compound; symmetry; system; functional; remark; result
amorphous Hf0.75Si0.17Zr0.08O1.83N0.12; -; -; ML-r2SCAN+rVV10; a learned potential made the glass; E 137 GPa
InPbS2; R-3m; neutral V_In, In-rich regime; ML-r2SCAN+rVV10; -; defect formation enthalpy ΔH_f 0.0 eV
Sc2SiHgAu2S7; Fd-3m; temperature: 300; ML-r2SCAN+rVV10; -; r2SCAN-BTE orientationally averaged lattice thermal conductivity at 300 K in the isotopically pure limit 0.6 W/(m K)
HfAg2O3; P6_322; (10-11) slab, from the bulk band edges; ML-hybrid DFT (HSE06); -; ionization potential 6.2 eV
P63/mmc BN(0001) on Fm-3m Cs2PtCl6(111); -; -; ML-r2SCAN+rVV10 with HSE06 band edges; -; VBO (BN relative to Cs2PtCl6) 0.9 eV
CrAl2La2B5C3; P-3m1; -; ML-DFT (r2SCAN); -; B_0 155 GPa
SiGe (31.25% Ge)/SiGe (3.125% Ge) heterojunction on Ge(110); -; -; ML-HSE06 with spin–orbit coupling; this method failed a lab check; VBO (Si0.6875Ge0.3125 relative to Si0.96875Ge0.03125) 0.1 eV
BeSiN2; Cm; evaluated at temperature T = 300 K; ML-DFT (r2SCAN); -; lattice thermal conductivity κ_l in the absence of isotopic disorder 192 W/(m K)
Sr2PdPt4Al3; P-4m2; (113) surface; ML-DFT (r2SCAN); -; γ_surf 1.2 J/m2
CuNb2Nd2Se2O12; P2_1/m; interchange of one Cu atom and one Nd atom, charge: 0; ML-DFT (r2SCAN); -; ΔE for site exchange of a nearby atom pair 2.2 eV
NiLi6F8; Fm-3m; -; ML-hybrid DFT (HSE06); -; estimated E_g 6.8 eV
NiTa4B; P4/mcc; -; ML-DFT (r2SCAN); -; shear modulus 136 GPa